Task: estimate the ML-r2SCAN+U result for BeMnPaO5 in C2/c.
Answer: hole effective mass 2.94 m_0

Task: estimate the ML-r2SCAN result for PbHF3 in P21/m.
Answer: hole effective mass 2.34 m_0

Q: What does ML-r2SCAN give for CuNpF6 in P-1?
A: The hole effective mass is 7.0 m_0.

Task: estimate the ML-r2SCAN+rVV10 result for LiBaMgAlSiN4 in P42.
Answer: hole effective mass 1.55 m_0

Q: What does ML-r2SCAN+rVV10, averaged at 300 K give for YScO4H2 in R-3m?
A: The direction-averaged hole mass is 1.68 m_0.

Q: What does ML-r2SCAN+rVV10 give for ThTl3Hg4Sb3Te11 in P-1?
A: The hole effective mass is 0.58 m_0.

Q: What does ML-r2SCAN give for Ge3N4 (germanium(IV) nitride) in P63/m?
A: The hole effective mass is 1.53 m_0.

Task: estimate the ML-r2SCAN+rVV10 result for Fr14Rb2Tc8I5Br36Cl7 in I4mm.
Answer: hole effective mass 5.1 m_0

Q: What does ML-r2SCAN+U+rVV10 give for CrHS2O7·7H2O in P-1?
A: The hole effective mass is 22.0 m_0.

Task: estimate the ML-r2SCAN result for MgHfSb2O8 in Immm.
Answer: hole effective mass 1.81 m_0

Task: estimate the ML-r2SCAN+rVV10 result for YAtBr2 in C2/m.
Answer: hole effective mass 1.27 m_0

Q: What does ML-r2SCAN give for CaSb2O6 (calcium metaantimonate) in P-31m?
A: The hole effective mass is 5.3 m_0.

Task: estimate the ML-r2SCAN+U+rVV10 result for Tl2BeCdCl6 in P-1.
Answer: hole effective mass 1.97 m_0

Q: What does ML-r2SCAN give for SrMg2Te3 in P-3m1?
A: The hole effective mass is 0.59 m_0.

Q: What does ML-r2SCAN give for Be6Si4CO12 in I-43m?
A: The hole effective mass is 5.4 m_0.

Task: estimate the ML-r2SCAN+rVV10 result for Cs2Al2TeS3 in C2.
Answer: hole effective mass 2.19 m_0